Machine-learning estimates, not calculations

According to estimated DFT-HSE06, Te on O's site next to interstitial O in α-Al2O3 in R-3c has a binding energy (positive if they attract) (between neutral defects) of 1.06 eV.
At the estimated DFT-HSE06 level, the lithium–hafnium complex (Li_Si–Hf_Si) in alpha-quartz silicon dioxide shows a binding energy (positive if they attract) (Hf_Si(0) + Li_Si(0) → Hf_Si–Li_Si(0)) of 1.72 eV.
At the ML-estimated DFT-HSE06 level, the manganese–manganese complex (Mn_i–Mn_Hf) in monoclinic hafnia shows a binding energy (positive if they attract) (between neutral defects) of 3.56 eV.
According to ML-predicted DFT-HSE06, Sb on Si's site next to vanadium (V, which isn't a vacancy) on Si's site in 4H-SiC in P63mc has a binding energy (positive if they attract) (Sb_Si(+1) + vanadium_Si(-1) → Sb_Si–vanadium_Si(0)) of 0.51 eV.
At the ML-estimated DFT-HSE06 level, Cl on O's site next to interstitial Cu in wurtzite ZnO in P63mc shows a binding energy (positive if they attract) (Cl_O(+1) + Cu_i(+2) → Cl_O–Cu_i(+3)) of -1.02 eV.
According to ML-estimated DFT-HSE06, the silicon–silver complex (Si_N–Ag_Ga) in hexagonal gallium(III) nitride has a binding energy (positive if they attract) (between neutral defects) of 2.22 eV.
According to estimated DFT-HSE06, the vacancy–silicon complex (v_S–Si_Mo) in 2H-molybdenum disulphide has a binding energy (positive if they attract) (Si_Mo(-1) + v_S(0) → Si_Mo–v_S(-1)) of 0.71 eV.
According to surrogate DFT-HSE06, Y on In's site next to Y on In's site in bixbyite In2O3 in Ia-3 has a binding energy (positive if they attract) (Fermi level at the host's own trapped hole's level) of -0.02 eV.
At the estimated DFT-HSE06 level, the zinc–chlorine complex (Zn_Y–Cl_O) in bixbyite yttria shows a binding energy (positive if they attract) (between neutral defects) of 5.6 eV.
According to ML-predicted DFT-HSE06, the oxygen–silver complex (O_i–Ag_Ge) in diamond-cubic germanium in Fd-3m has a binding energy (positive if they attract) (Ag_Ge(0) + O_i(0) → Ag_Ge–O_i(0)) of 0.41 eV.
According to surrogate DFT-HSE06, S on Se's site next to interstitial K in 2H-WSe2 in P63/mmc has a binding energy (positive if they attract) (Fermi level at the valence band's top) of 0.01 eV.
At the estimated DFT-HSE06 level, the titanium–silicon complex (Ti_Ga–Si_Ga) in zincblende gallium(III) arsenide in F-43m shows a binding energy (positive if they attract) (Si_Ga(+1) + Ti_Ga(0) → Si_Ga–Ti_Ga(+1)) of 0 eV.